ML estimates (not simulated directly).

Calculations on the barium zinc fluoride Ba₂Zn₃F₁₀ (space group #12) with ML-DFT-r2SCAN yield a vib. free energy (50 K) of 41 meV per atom.
With ML-DFT-r2SCAN, we obtain for the lanthanum manganese oxide LaMn₂O₆ (space group #12) a vib. free energy (50 K) of 69 meV per atom.
With ML-DFT-r2SCAN, we obtain for the silver cobalt ruthenium fluoride Ag₂CoRuF₈ (space group #2) a vib. free energy (50 K) of 45 meV per atom.
Calculations on the strontium silver indium fluoride SrAgInF₆ (space group #102) with ML-DFT-r2SCAN yield a vib. free energy (50 K) of 39 meV per atom.
Calculations on Ba3V2O7 (space group I4/mmm) with ML-r2SCAN+U yield a vib. free energy (50 K) of 54 meV per atom.
Calculations on sodium metatantalate (NaTaO₃) (space group #2) with ML-DFT-r2SCAN yield a vib. free energy (50 K) of 65 meV per atom.
With ML-r2SCAN+rVV10, we obtain for the platinum selenide Pt₃Se₄ (space group #166) a vib. free energy (50 K) of 29 meV per atom.
Calculations on the barium tantalum sulfide Ba₃Ta₂S₇ (space group #139) with ML-DFT-r2SCAN yield a vib. free energy (50 K) of 31 meV per atom.